Machine-learning estimates, not calculations

Within ML-predicted HSE06, diffusing Cr interstitials with charge 0 in zinc-blende ZnTe is found to have a long-range migration barrier of 0.74 eV.